Rough figures, taken from calculations and perturbed at random

Q: What does approximate HSE06 give for the nearest-neighbour pair of Nb occupying one Hf site and a single Y atom replacing Hf in monoclinic HfO2 (P21/c)?
A: The transition level above valence band (-1/-2) is 5.26 eV.